| Formula | Symmetry | System | Functional | Remark | (-/0) thermodynamic transition level above the valence band edge [eV] |
|---|---|---|---|---|---|
| Mg3Ga2N4 | C2/c | gallium on the nitrogen site | ML-r²SCAN with HSE06 band edges | further charges may be stable | 2.08 |
| Sr3GeO | Pnma | B on Ge's site | ML-r²SCAN+rVV10 with HSE06 band edges | further charges may be stable | 0.30 |